Compound  Space group  Method  Shear modulus μ [GPa]
BiCeKO6Sr  No. 2  ML-r2SCAN  56